Approximate values: calculated results with some random noise added.

According to approximate r2SCAN meta-GGA, the interfacial segregation energy relative to bulk In0.5Ga0.5P for Sn in place of Al, Ga or In at the interface of In0.5Al0.5P on In0.5Ga0.5P(001) (1.55×10¹⁴ per cm²) equals 0.1 eV.
This section concerns bismuth substituted for arsenic at the interface of AlAs grown on GaAs(001) (1.56×10¹⁴ cm⁻²), whose E(dopant in AlAs) − E(dopant in GaAs) in approximate HSE06 hybrid DFT is about 0.34 eV.
Note that the approximate HSE06 with spin–orbit coupling segregation energy relative to the bulk for the P impurity occupying Ge site 3 in the amorphous Ti0.50Ge0.50 contact film on Ge (sample 1, neighbouring atoms: 5 Ti and 2 Ge) is -1.43 eV.
The entry for the Cl_S-Cl_S associate in molybdenite (moly disulfide) (#194) (remark: Cl_S–Cl_S(+2) has its parts in two layers) records the approximate HSE06 hybrid DFT pair binding energy (p-type limit, E_F = E_v, positive = bound) as 0.0 eV.
Turning to crystalline Ti3ScN4 on amorphous HfO2 (remark: a learned potential made the glass), the approximate r2SCAN meta-GGA unrelaxed W_sep amounts to about 2.49 J m-2.
Estimated E_m (3D) for carbon interstitial migration in ordered Si0.5Ge0.5 (#216, ordered zinc-blende, neutral charge state) (approximate HSE06 hybrid DFT): 0.62 eV.
For the Φ_Bn of P63/mmc Ru(10-11) on 4H SiC(11-20) (remark: this method failed a lab check: a barrier's change between two metals on one substrate), approximate r2SCAN+rVV10 with HSE06 band edges yields 1.2 eV.
With approximate r2SCAN meta-GGA, the energy at the N site in the sixth atomic layer of GaN relative to the main interface site for phosphorus substituted for nitrogen at the interface of In0.25Ga0.75N grown on GaN(0001) (2.85×10¹⁴ cm⁻²) is about 0.4 eV.
This section concerns the V_O-Zr_Y associate in C-type yttrium sesquioxide, whose (+3/+2) charge transition level below the CBM in approximate HSE06 hybrid DFT is 2.31 eV.
Question: For the Al0.625In0.375As–GaSb0.3125As0.6875 heterointerface, strained to In0.9375Ga0.0625P (001), what is the VBO (In0.375Al0.625As relative to GaAs0.6875Sb0.3125) in approximate HSE06 with spin–orbit coupling? Answer: about -0.45 eV.
Within the approximate HSE06 (VASP, unrelaxed) approximation, the segregation energy relative to the bulk for P for Si in plane 5 (site 3, with 1 Ge and 3 Si as neighbours) at a contact of amorphous Ti0.50(Si,Ge)0.50 on Si0.5Ge0.5, wide sample 3 takes the value about -0.77 eV.
Next is TbPO4 (100) on top of AgGaTe2 (101) (remark: 4f levels left out), where approximate r2SCAN+rVV10 with HSE06 band edges puts the VBO (TbPO4 relative to AgGaTe2) at -3.8 eV.
If you need the pair binding energy (N_O′ + Zr_Ga^{•} → (N_O–Zr_Ga)^{×}, positive = bound) for N on O's site next to Zr on Ga's site in β-Ga2O3 (C2/m), approximate HSE06 hybrid DFT gives about 1.15 eV.
Within approximate r2SCAN meta-GGA, the upper-bound migration barrier for 3D percolation for tin interstitial migration in zinc monoxide (#186, wurtzite, 2+ charge state) comes to about 1.50 eV.
System: I-42d CuBSe2(103) on C2/c Ta2O5(100); functional: approximate r2SCAN+rVV10 with HSE06 band edges; CBO (CuBSe2 relative to Ta2O5): about 1.09 eV.
The entry for PbO on PtSe2 records the approximate r2SCAN+rVV10 with HSE06 band edges CBO (PbO relative to PtSe2) as about 1.87 eV.
